ML estimates for possibly hypothetical materials (not simulated directly).

With ML-DFT-r2SCAN, we obtain for the V$_3$B$_2$/β-Ga$_2$O$_3$(001) metal-semiconductor junction an interface energy of 0.68 J/m².